Surrogate-model predictions

With ML-r²SCAN+rVV10, we obtain for La₂SiO₅ (1̄01) (X1 oxyorthosilicate type) covered by Pt (111) (remark: this method failed a lab check: a work of adhesion's change between two substrates) a work of separation of 1.2 J/m². Calculations on Ba(110) on Sn-ended CaSnO3(010) (orthorhombic perovskite structure) with ML-r²SCAN+rVV10 (remark: this method failed a lab check: a work of adhesion's change between two substrates) yield a work of separation of 3.1 J/m². With ML-r²SCAN+rVV10, we obtain for tetragonal Mo₂N (001)/L12 ThRh₃ (100) a work of separation of 4.7 J/m². With ML-r²SCAN+rVV10, we obtain for orthorhombic CoB (210)/orthorhombic perovskite SrNbO₃ (010) a work of separation of 2.5 J/m². Calculations on B1 LaBi (100)/B2 HoHg (100) with ML-r²SCAN+rVV10 yield a work of separation of 1.6 J/m². Calculations on cubic AuZn (100)/cubic MgPd (111) with ML-r²SCAN+rVV10 yield a work of separation of 3 J/m². Calculations on I4/mmm Ba2ZnN2(001) on P63mc AlN(10-10) with ML-r²SCAN+rVV10 yield a work of separation of 1.7 J/m². With ML-r²SCAN+rVV10, we obtain for tetragonal CrO₂ (110)/tetragonal Ba₂CaWO₆ (001) (remark: this method failed a lab check: work of separation) a work of separation of 1.8 J/m². Calculations on cubic CoSi (100)/tetragonal TaRu (110) with ML-r²SCAN+rVV10 yield a work of separation of 4.5 J/m². Calculations on cubic FeCo (110)/trigonal La₂O₂S (0001) with ML-r²SCAN+rVV10 (remark: this method failed a lab check: work of separation) yield a work of separation of 1.2 J/m². Calculations on body-centered cubic Ta (110)/cubic TiIr₃ (111) with ML-r²SCAN+rVV10 yield a work of separation of 5.7 J/m². Calculations on Fm-3m Rh2P(100) on Pmc21 AlInN2(110) [wurtzite (10-10)] with ML-r²SCAN+rVV10 (remark: this method failed a lab check: work of separation) yield a work of separation of 3 J/m². With ML-r²SCAN+rVV10, we obtain for FeB-type TiB (001)/P-Ti₃AlC (100) a work of separation of 6.1 J/m². With ML-r²SCAN+rVV10, we obtain for Pnma Ca3AsN(100) on Pnma SrIn2O4(001) a work of separation of 1.1 J/m². With ML-r²SCAN+rVV10, we obtain for CrB-type TaB (111)/hexagonal Ho (0001) a work of separation of 3.5 J/m². Calculations on tetragonal NbRu (101)/anti-ThCr2Si2-type La₂BiO₂ (103) with ML-r²SCAN+rVV10 yield a work of separation of 2.3 J/m². Calculations on orthorhombic TiGe₂ (111)/tetragonal TaO₂ (100) with ML-r²SCAN+rVV10 yield a work of separation of 1.3 J/m². With ML-r²SCAN+rVV10, we obtain for cubic VN (100)/cubic Mg₂Si (110) (remark: this method failed a lab check: work of separation) a work of separation of 1.1 J/m². Calculations on trigonal SiTe₂ (101̄0)/rhombohedral NaInS₂ (101̄1) with ML-r²SCAN+rVV10 (remark: this method failed a lab check: work of separation) yield a work of separation of 0.3 J/m². Calculations on OsO₂ (101) (rutile type) covered by Pb (001) with ML-r²SCAN+rVV10 (remark: this method has passed no lab check, and failed one on pairs that react) yield a work of separation of 1.1 J/m². Calculations on cubic LaPt₂ (111)/cubic perovskite SrMnO₃ (111) with ML-r²SCAN+rVV10 (remark: this method failed a lab check: work of separation) yield a work of separation of 3.7 J/m². Calculations on body-centered cubic W (110)/trigonal CaMg₂Sb₂ (0001) with ML-r²SCAN+rVV10 (remark: this method failed a lab check: work of separation) yield a work of separation of 1.9 J/m². Calculations on hexagonal Zr (0001)/tetragonal CuAl₂ (211) with ML-r²SCAN+rVV10 yield a work of separation of 3.5 J/m². With ML-r²SCAN+rVV10, we obtain for tetragonal TlSe (100)/trigonal Pr₂O₂Se (0001) a work of separation of 0.7 J/m². With ML-r²SCAN+rVV10, we obtain for tetragonal Ca₄As₂O (103)/cubic CdTe (110) a work of separation of 0.8 J/m². With ML-r²SCAN+rVV10, we obtain for cubic TiC (100)/hexagonal Ru₂B₃ (101̄1) a work of separation of 3.3 J/m². Calculations on Cmc21 Si2N2O(100) on R-3 La4Ti3O12(0001) with ML-r²SCAN+rVV10 yield a work of separation of 1.2 J/m². With ML-r²SCAN+rVV10, we obtain for bcc Cr (100)/cubic ZnGa₂O₄ (100) (remark: this method failed a lab check: work of separation) a work of separation of 3.2 J/m². Calculations on MAX-phase Ti₂GaN (0001)/orthorhombic PtSi (100) with ML-r²SCAN+rVV10 yield a work of separation of 4.5 J/m². With ML-r²SCAN+rVV10, we obtain for tetragonal InGaP₂ (100) [zincblende (110)]/SiO₂ (100) (I4̄2d) a work of separation of 1.4 J/m². With ML-r²SCAN+rVV10, we obtain for B3 BeTe (110)/cubic Si (100) a work of separation of 1.3 J/m². With ML-r²SCAN+rVV10, we obtain for face-centered cubic Al (110)/cubic LuPd (110) a work of separation of 2.5 J/m².